Output of a DFT surrogate for materials that may not exist (not calculations)

[ML-r2SCAN+rVV10] Th2PON in P3m1, #156: shear modulus = 75 GPa